To the reader: each result here is what a machine-learned model estimates the named functional would give, not a calculation or measurement. Some random noise has been added.

The ML-predicted HSE06 result for the incremental binding energy (separate cluster and interstitial minus the combined complex, all neutral) of the complex formed when the Au interstitial joins a vacancy whose nearest neighbours include three Zn in silicon is 3.83 eV.
ML-predicted r2SCAN puts the segregation energy (minimum dopant energy over interface sites minus its energy within the semiconductor) for an extra Li atom between lattice sites located at the Si(001)/Sc boundary (remark: an idealized interface) at -0.68 eV.
The short answer is that the ML-predicted r2SCAN relaxed work of adhesion for Os(0001) deposited over 5.8e14 C atoms per square centimetre on PtCoO2(01-12) (delafossite structure) (remark: not checked against measurements) is 0.7 J/m².
For the Cu(111)/TiO2-ended cubic perovskite-type SrTiO3(001) interface with 4.0e14 atoms/cm² of Al (remark: this method failed a lab check: a work of adhesion's change between two substrates), the ML-predicted r2SCAN+rVV10 relaxed work of separation (cost per unit area of detaching the film, with the impurity on the more favourable face) is 1.7 J/m2.
